# Machine-learning estimates for real and hypothetical materials (not first-principles results)

We ran an ML model of a dielectric-dependent hybrid+SOC on the Sr<sub>0.5</sub>Pb<sub>0.5</sub>Hf<sub>0.25</sub>Ti<sub>0.75</sub>O<sub>3</sub>/LaScO<sub>3</sub> heterojunction, pseudomorphic on PrScO<sub>3</sub>(001) (remark: this method failed a lab check) and found that its conduction band discontinuity ΔE<sub>c</sub> (positive if higher in LaScO<sub>3</sub>) is 2.60 eV.
We ran an ML model of a dielectric-dependent hybrid+SOC on the β-Al<sub>0.75</sub>In<sub>0.5</sub>Ga<sub>0.75</sub>O<sub>3</sub>/β-In<sub>0.25</sub>Ga<sub>1.75</sub>O<sub>3</sub> heterojunction, pseudomorphic on β-Al<sub>0.75</sub>In<sub>0.25</sub>GaO<sub>3</sub>(−201) (remark: this method failed a lab check) and found that its conduction band discontinuity ΔE<sub>c</sub> (positive if higher in β-In<sub>0.25</sub>Ga<sub>1.75</sub>O<sub>3</sub>) is -0.25 eV.
We ran an ML model of a dielectric-dependent hybrid+SOC on β-Al0.5In0.25Ga1.25O3/β-Al1.25In0.5Ga0.25O3 on β-AlIn0.25Ga0.75O3(010) (remark: this method failed a lab check) and found that its conduction band discontinuity ΔE<sub>c</sub> (positive if higher in β-Al<sub>1.25</sub>In<sub>0.5</sub>Ga<sub>0.25</sub>O<sub>3</sub>) is 0.16 eV.
When PbSnO3/La0.5Y0.5Sc0.5Lu0.5O3 on SrZr0.5Sn0.5O3(001) is calculated with an ML model of a dielectric-dependent hybrid+SOC (remark: this method failed a lab check), the conduction band discontinuity ΔE<sub>c</sub> (positive if higher in La<sub>0.5</sub>Y<sub>0.5</sub>Sc<sub>0.5</sub>Lu<sub>0.5</sub>O<sub>3</sub>) is 3.12 eV.
When the KTa<sub>0.5</sub>Nb<sub>0.5</sub>O<sub>3</sub>/NaSbO<sub>3</sub> heterojunction, pseudomorphic on SrHf<sub>0.5</sub>Sn<sub>0.5</sub>O<sub>3</sub>(001) is calculated with an ML model of a dielectric-dependent hybrid+SOC (remark: this method failed a lab check), the conduction band discontinuity ΔE<sub>c</sub> (positive if higher in NaSbO<sub>3</sub>) is -1.09 eV.
We ran an ML model of a dielectric-dependent hybrid+SOC on PbZrO3/BiAl0.25Y0.75O3 on K0.5Na0.5NbO3(001) (remark: this method failed a lab check) and found that its conduction band discontinuity ΔE<sub>c</sub> (positive if higher in BiAl<sub>0.25</sub>Y<sub>0.75</sub>O<sub>3</sub>) is 0.65 eV.
We ran an ML model of a dielectric-dependent hybrid+SOC on the NaTaO<sub>3</sub>/K<sub>0.5</sub>Ag<sub>0.5</sub>Ta<sub>0.75</sub>Nb<sub>0.25</sub>O<sub>3</sub> heterojunction, pseudomorphic on La<sub>0.5</sub>Y<sub>0.5</sub>LuO<sub>3</sub>(001) (remark: this method failed a lab check) and found that its conduction band discontinuity ΔE<sub>c</sub> (positive if higher in K<sub>0.5</sub>Ag<sub>0.5</sub>Ta<sub>0.75</sub>Nb<sub>0.25</sub>O<sub>3</sub>) is -0.42 eV.
When the CaSnO<sub>3</sub>/YSc<sub>0.5</sub>Lu<sub>0.5</sub>O<sub>3</sub> heterojunction, pseudomorphic on SrSnO<sub>3</sub>(001) is calculated with an ML model of a dielectric-dependent hybrid+SOC (remark: this method failed a lab check), the conduction band discontinuity ΔE<sub>c</sub> (positive if higher in YSc<sub>0.5</sub>Lu<sub>0.5</sub>O<sub>3</sub>) is 2.99 eV.
We ran an ML model of a dielectric-dependent hybrid+SOC on the β-Al<sub>0.5</sub>In<sub>0.5</sub>GaO<sub>3</sub>/β-In<sub>0.5</sub>Ga<sub>1.5</sub>O<sub>3</sub> heterojunction, pseudomorphic on β-Ga<sub>2</sub>O<sub>3</sub>(−201) (remark: this method failed a lab check) and found that its conduction band discontinuity ΔE<sub>c</sub> (positive if higher in β-In<sub>0.5</sub>Ga<sub>1.5</sub>O<sub>3</sub>) is -0.27 eV.
When the Sr<sub>0.5</sub>Ca<sub>0.5</sub>SnO<sub>3</sub>/Ba<sub>0.5</sub>Sr<sub>0.5</sub>Hf<sub>0.25</sub>Sn<sub>0.75</sub>O<sub>3</sub> heterojunction, pseudomorphic on SrTiO<sub>3</sub>(001) is calculated with an ML model of a dielectric-dependent hybrid+SOC (remark: this method failed a lab check), the conduction band discontinuity ΔE<sub>c</sub> (positive if higher in Ba<sub>0.5</sub>Sr<sub>0.5</sub>Hf<sub>0.25</sub>Sn<sub>0.75</sub>O<sub>3</sub>) is 0.51 eV.
When the BaSn<sub>0.25</sub>Ti<sub>0.75</sub>O<sub>3</sub>/SrHfO<sub>3</sub> heterojunction, pseudomorphic on KTaO<sub>3</sub>(001) is calculated with an ML model of a dielectric-dependent hybrid+SOC (remark: this method failed a lab check), the conduction band discontinuity ΔE<sub>c</sub> (positive if higher in SrHfO<sub>3</sub>) is 2.42 eV.
We ran an ML model of a dielectric-dependent hybrid+SOC on the NaNbO<sub>3</sub>/Sr<sub>0.5</sub>Pb<sub>0.5</sub>HfO<sub>3</sub> heterojunction, pseudomorphic on CaHfO<sub>3</sub>(001) (remark: this method failed a lab check) and found that its conduction band discontinuity ΔE<sub>c</sub> (positive if higher in Sr<sub>0.5</sub>Pb<sub>0.5</sub>HfO<sub>3</sub>) is 1.56 eV.